formula, symmetry, functional, energy of adsorption Ead of oxygen at the BEEF-vdW level [eV]
monoclinic Zn2NiTa2O8(100) surface, C2/c, "ML-BEEF-vdW, on RPBE's structures", 3.21